Note: every value here is a machine-learned estimate of the named method's result; none was calculated or measured. Some random noise has been added.

The ML-predicted HSE06 value of the pair dissociation energy (energy needed to split the neutral pair into isolated neutral defects) for the nearest-neighbour configuration of Al occupying one Si site and substitutional Pd on the Ge site in SiGe, ordered as zinc blende (the real alloy is random) is 0.4 eV.
Checked the ML-predicted r2SCAN+rVV10 relaxed adhesion energy (work per area to split the interface, minimized over which surface keeps the impurity) for the NiAl(110)-on-TiB(210) (FeB structure) interface carrying 6.4e14 atoms/cm² of H (remark: this method has passed no lab check, and failed one on pairs that react) and got 2.9 J/m2.
The ML-predicted HSE06 result for the defect-pair binding energy (all species neutral, positive for attraction) of the N interstitial captured by a vacant N site in bulk hexagonal BN is 9.9 eV.
With ML-predicted HSE06, the neutral-state binding energy for the nearest-neighbour pair of an interstitial C atom and Ta at an interstitial site in SiC (F-43m) is about 1.9 eV.
